Estimated by a model fitted to DFT

A Cu_i interstitial beside arsenic on the oxygen site in monoclinic HfO2 (P21/c) was studied in surrogate HSE06 (remark: shallow levels aren't counted), where its transition level below conduction band (+7/+6) equals 4.56 eV.
Within surrogate HSE06, the 1NN complex of one Ca atom in place of a host Be atom with Ca substituting for Be in wurtzite BeO (P63mc) (remark: shallow levels aren't counted) is found to have a 0/-2 thermodynamic level (from VBM) of 8.8 eV.